# Surrogate-model predictions for possibly hypothetical materials

YSc$_{6}$TiRh$_{5}$(113) surface (P4/mmm); an ML model of the study of adsorption in HSE06+D4 (starting from r2SCAN's structures); adsorption energy of fluorine from HSE06 with the D4 dispersion correction: -3.05 eV
monolayer WSSe (S side down) on TiC(100); ML-r2SCAN+rVV10; unrelaxed work of separation W$_{sep}$: 0.43 J m⁻²
Cs$_{2}$S(100) grown on BaO(100); ML-r2SCAN+rVV10 with HSE06 band edges; valence band lineup (Cs$_{2}$S measured from BaO): 0.33 eV
Rb$_{2}$AuVGe$_{4}$ (Fddd); ML-r2SCAN+rVV10; predicted energy gap: 0.06 eV